Estimates, from a fitted model

Columns: ML-estimated volume per atom [Å³]; ML-estimated Debye temperature [kelvins]; ML-estimated highest phonon frequency ω_max [cm-1]
CsFeH₂OF₄: 14.31 243 1977
Li₄MnH₅N₃: 9.22 510 2444
Nd₂Al₉RhGe₂: 18.94 382 363
Y₂NaOsO₆: 12.28 429 753
PrNdS₃: 23.7 289 324
C₂H₇In₃Se (space group Cc, No. 9): 14.65 205 2621
SnSbF₇: 15.51 212 655
GeH₈C₄Br₄O₂: 15.20 173 3120
Ni2C: 9.23 448 740
EuFe₁₀As₆: 14.33 311 330
Ca₂SmWO₆: 13.22 441 768
EuPRh: 20.0 255 321
Mg₂SrY₂O₆: 12.73 537 669
Cd₂Cl₅Cs₅I₄: 39.7 113 215
FeRe2As2S2O11: 14.69 300 1030
Cs3GePS7: 30.5 159 580